Formula, Space group, Case, Functional, Result
Al6CoMn, P4/mmm, -, ML-DFT-r2SCAN, volume-normalized absorption cross section of a small nanosphere in water (400–700 nm) 10 μm²/μm³
monoclinic MoTe2(001) on top of AgLaOS(102), -, -, ML-r2SCAN+rVV10, shortest distance across the interface 2.9 Å
Cs2Ba2O3, P21/c, -, ML-r2SCAN shifted to the HSE06 gap, birefringence in the long-wavelength limit 0.04
CaMn2O2, I41/amd, (001) surface, ML-DFT-r2SCAN, predicted electronic band gap of the surface 0.7 eV
P3H10Cl2N2Hf, Pbcm, -, ML-r2SCAN+SOC, valence-band spin-splitting coefficient α 0.000 eV Å
Ga3ScY, Cmcm, -, ML-DFT-r2SCAN, luminous transmittance of a 10 nm thick film 32 %
MgMn4Ta3, P4/mmm, -, ML-DFT-r2SCAN, bulk/shear modulus ratio 1.6
Rb5TlSe4, P21/m, -, ML-r2SCAN+SOC, r2SCAN+SOC band gap 1.5 eV